# A fitted model's guesses for real and hypothetical materials (not first-principles results)

CaGd2ZnS5 in I4/mcm, no. 140
functional: ML-r2SCAN and HSE06
electronic permittivity: 6.49

GeV3O9 in Cc, no. 9
functional: ML-HSE06, on the structure from r2SCAN+U
electronic permittivity: 4.06

Na2NiF4 in Pbam, no. 55
functional: ML-hybrid DFT (HSE06)
electronic permittivity: 2.05

Cs2TeS2 in Cmc2_1, no. 36
functional: ML-hybrid DFT (HSE06)
electronic permittivity: 4.65

MgRbS2 in P2_1/c, no. 14
functional: ML-DFT (r2SCAN)
electronic permittivity: 3.45

calcium hydride in Pbca, no. 61
functional: ML-DFT (r2SCAN)
electronic permittivity by r2SCAN: 4.16

beryllium selenide in F-43m, no. 216
functional: ML-hybrid DFT (HSE06)
electronic permittivity: 5.54

Li2LaAlS4 in I-42m, no. 121
functional: ML-DFT (r2SCAN)
electronic permittivity by r2SCAN: 5.32

Mg2Al2O5 in Cm, no. 8
functional: ML-DFT (r2SCAN)
electronic permittivity by r2SCAN: 2.92

CeBN3 in P6_3mc, no. 186
functional: ML-DFT (r2SCAN)
electronic permittivity by r2SCAN: 10.9

Ba3GaTiN4 in P1, no. 1
functional: ML-hybrid DFT (HSE06)
electronic permittivity: 6.79

In3AlVSe7 in P6_3, no. 173
functional: ML-r2SCAN+rVV10 and HSE06
electronic permittivity: 6.91

NaMg4Bi3 in R-3m, no. 166
functional: ML-DFT (r2SCAN)
electronic permittivity by r2SCAN: 11.8

Ca4CoO6 in R-3c, no. 167
functional: ML-DFT (r2SCAN)
electronic permittivity: 5.21

YTi3GaTeW3O21 in P-1, no. 2
functional: ML-DFT (r2SCAN)
electronic permittivity by r2SCAN: 4.97

Hf5Mg2Cd3Se6O9 in R3c, no. 161
functional: ML-HSE06, on the structure from r2SCAN
electronic permittivity in HSE06: 5.43